Values estimated by a neural network for possibly hypothetical materials (not simulated directly).

[ML-r²SCAN] SbBe7Zn (space group I41md): energy of cohesion = 3.2 eV atom⁻¹
[ML-r²SCAN] Ca3Ag9Ga2 (space group Immm): interband contribution to ε2 at 0.75 eV = 68
[ML-r2SCAN shifted to the HSE06 gap] Li2CaSnBr8 (space group I-4): optical absorption coefficient for vertical transitions at a wavelength of 589 nm = 0 per μm
[ML-r2SCAN + SOC] K7P3 (space group P63/mmc): r²SCAN energy gap with spin-orbit interaction = 0.3 eV
[ML-r2SCAN + SOC] Cs4Rb3KH8 (space group R-3m): energy separation of the spin-split valence bands = 0.0 meV
[ML-r2SCAN+rVV10] Na3Y3Bi2Te7Se5 (space group P-1), at 300 K: lattice thermal conductivity κL for 100 nm grains = 0.7 W/m·K
[ML-r2SCAN+rVV10] non-crystalline Si0.97Zr0.03O1.56N0.3 (remark: a learned potential made the glass): avg. bond length = 1.66 Å
[ML-r2SCAN+U] Sr3NiIr2O9 (space group P-3m1): largest intraband plasma frequency = 1.8 eV
[ML-HSE] Li5Si2Se6 (space group P1): estimated fundamental gap including spin–orbit effects = 3.2 eV
[ML-HSE06 + SOC] Hg0.0625Zn0.1875Mg0.75S0.625Te0.375/Al0.125Ga0.875As0.375Sb0.625 heterojunction, (001) orientation, at the in-plane lattice constant of GaAs: estimated bandgap of Hg0.0625Zn0.1875Mg0.75S0.625Te0.375 = 2.1 eV
[ML-r2SCAN+rVV10] Pnma SrRuO3(010) on P4/nmm SnO(001): interface dipole barrier = 1.1 eV
[ML-r²SCAN] Na2La2Ti3O10 (space group I4/mmm): Fröhlich α (electrons) = 3.1
[ML-r2SCAN+rVV10 and r2SCAN] NaSr4SiS4 (space group I-4): (e31,f²/ε)_max = 0.8 GPa
[ML-r2SCAN+rVV10] lutetium oxide (110)/copper indium diselenide (101) junction: shortest interatomic distance across the interface = 2.0 Å
[ML-r²SCAN] CoAl2S4 (space group I-42m): maximum ωLO(Γ) = 499 cm^-1
[ML-r2SCAN+U+rVV10] Cs3V2I9 (space group P63/mmc): C13 = 6 GPa
[ML-r2SCAN+rVV10 shifted to the HSE06 gap] Cs3AgSe2 (space group R-3c): Abbe's number = 12
[ML-r²SCAN] Sc2Ti8CuSi4Ni (space group P4/mmm): L* = 76
[ML-r2SCAN+rVV10 and r2SCAN] CaSr5Te6 (space group C2/m): h⁺ polaron binding energy = 35 meV
[ML-r²SCAN] NiPd3Sn2 (space group Ibam): sound velocity vT (shear mode) = 1.9 km s⁻¹
[ML-r2SCAN+U] NiGaF5 (space group P21212): spacing between the uppermost valence band and the next one of like spin = 0.00 eV
[ML-HSE] CuIn2S3O (space group Cm): estimated fundamental gap including spin–orbit effects = 0.7 eV
[ML-r²SCAN] ordered Ba0.5Ca0.5F (space group R-3m): isochoric specific heat capacity (298 K) = 0.43 J g⁻¹ K⁻¹
[ML-r²SCAN] Ag6NbVTe8 (space group P-4m2), at 300 K: frequency at 90% cumulative lattice thermal conductivity = 44 cm^-1
[ML-r2SCAN shifted to the HSE06 gap] Na2Li2Ge2Se3S3 (space group Cmc21): birefringence in the long-wavelength limit = 0.09
[ML-r²SCAN] Ti3Mn4Al2 (space group C2/m): reflectivity (550 nm) = 52 %
[ML-r²SCAN] Ta6Pt16Ge7 (space group Fm-3m): L* = 78
[ML-r²SCAN] Ra2ZnTeO6 (space group P-3m1): DOS effective mass m*_DOS (holes) = 6 m0
[ML-r2SCAN+rVV10] lead selenide (100)/titanium dioxide (101) [I41/amd] junction, fit 2: interface dipole barrier = -0.6 eV
[ML-r²SCAN] MgSc4S5 (space group I4/m): interband contribution to ε2 at 0.5 eV = 37
[ML-r²SCAN] Hf4Si3PN11 (space group P21): mean vibrational frequency = 495 cm^-1
[ML-r2SCAN+U] Be2SrTeO6 (space group P1): Debye temperature from the first moment of the phonon density of states = 889 K